Surrogate-model predictions

Fm-3m Al(100) on P2/c GdTaO4(010); ML-predicted r2SCAN+rVV10 (remark: this method failed a lab check: work of separation); interfacial work of separation 0.83 J/m²
GeAsSe (001) on a KPrO2 (10-14) substrate; ML-predicted r2SCAN+rVV10; interfacial work of separation 0.43 J/m²
Cu3Al (001) on a MnTe (10-12) substrate; ML-predicted r2SCAN+rVV10 (remark: this method failed a lab check: work of separation); interfacial work of separation 1.49 J/m²
Pnma PtGe(001) on Imm2 Cu2SnTe3(010); ML-predicted r2SCAN+rVV10; interfacial work of separation 1.08 J/m²
I-43d Y2C3(110) on P21/c Pb2O3(10-1); ML-predicted r2SCAN+rVV10 (remark: this method failed a lab check: work of separation); interfacial work of separation 4.53 J/m²
GaS (0001) on an Y3TaO7 (110) substrate; ML-predicted r2SCAN+rVV10; interfacial work of separation 0.5 J/m²
HfW2 (111) on a Pt (110) substrate; ML-predicted r2SCAN+rVV10; interfacial work of separation 6.28 J/m²
Pm-3m HoHg(111) on R-3m Al4C3(0001); ML-predicted r2SCAN+rVV10 (remark: this method failed a lab check: work of separation); interfacial work of separation 1.61 J/m²
Zr2Ni (110) on a Sr2NI (10-14) substrate; ML-predicted r2SCAN+rVV10 (remark: this method failed a lab check: work of separation); interfacial work of separation 1.47 J/m²
IrGe (011) on a WC (11-20) substrate; ML-predicted r2SCAN+rVV10; interfacial work of separation 3.5 J/m²
TiIr3 (111) on an AgScSe2 (10-12) substrate; ML-predicted r2SCAN+rVV10 (remark: this method failed a lab check: work of separation); interfacial work of separation 2.03 J/m²
TiN (100) on a LaZn (100) substrate; ML-predicted r2SCAN+rVV10; interfacial work of separation 1.68 J/m²
RuB2 (110) on a Zn3P2 (100) substrate; ML-predicted r2SCAN+rVV10 (remark: this method failed a lab check: work of separation); interfacial work of separation 2.26 J/m²
ZrTe2 (0001) on a Li2Te (111) substrate; ML-predicted r2SCAN+rVV10 (remark: this method failed a lab check: work of separation); interfacial work of separation 0.32 J/m²
Ni (110) on a MgB2 (0001) substrate; ML-predicted r2SCAN+rVV10; interfacial work of separation 4.67 J/m²
ZrN (100) on a CeO2 (111) substrate; ML-predicted r2SCAN+rVV10 (remark: this method failed a lab check: work of separation); interfacial work of separation 2.45 J/m²
P-3m1 SrZn2As2(0001) on Cmm2 V2MoO8(010); ML-predicted r2SCAN+rVV10; interfacial work of separation 1.08 J/m²
ZnGa2O4 (100) on an InGaAs2 (001) [zincblende (100)] substrate; ML-predicted r2SCAN+rVV10; interfacial work of separation 1.54 J/m²
IrGe4 (10-11) on a Zr (10-11) substrate; ML-predicted r2SCAN+rVV10; interfacial work of separation 3.68 J/m²
Co(0001) on ZrSi2(001) (C49 structure); ML-predicted r2SCAN+rVV10 (remark: this method has passed no lab check, and failed one on pairs that react); interfacial work of separation 3.65 J/m²
HfGe2 (001) on an Ag2F (10-10) substrate; ML-predicted r2SCAN+rVV10; interfacial work of separation 1.86 J/m²
I4/mcm CoSn2(100) on R-3m KLaO2(0001); ML-predicted r2SCAN+rVV10 (remark: this method failed a lab check: work of separation); interfacial work of separation 0.42 J/m²
NdHg (110) on a Mo2B (101) substrate; ML-predicted r2SCAN+rVV10; interfacial work of separation 3.03 J/m²
Ba3In2O6 (001) on a CuGaS2 (110) substrate; ML-predicted r2SCAN+rVV10; interfacial work of separation 0.54 J/m²
LiOH (001) on a SrMg2N2 (10-11) substrate; ML-predicted r2SCAN+rVV10; interfacial work of separation 0.79 J/m²
P-3m1 Pd3P2S8(0001) on Fm-3m CdF2(111); ML-predicted r2SCAN+rVV10; interfacial work of separation 0.13 J/m²
Ti5Si4 (001) on a Bi (01-12) substrate; ML-predicted r2SCAN+rVV10; interfacial work of separation 1.95 J/m²
P4/mbm V3B2(110) on P-6m2 MoP(10-11); ML-predicted r2SCAN+rVV10; interfacial work of separation 4.88 J/m²
CuAu (101) on a ZrAl3 (001) substrate; ML-predicted r2SCAN+rVV10; interfacial work of separation 2.98 J/m²
Pt3Ge (112) on a NiS (02-21) substrate; ML-predicted r2SCAN+rVV10; interfacial work of separation 2 J/m²
Fd-3m LuIr2(110) on Fm-3m Cu(100); ML-predicted r2SCAN+rVV10; interfacial work of separation 3.98 J/m²
tetragonal MoO2 (101) on an Ir (111) substrate; ML-predicted r2SCAN+rVV10; interfacial work of separation 2.77 J/m²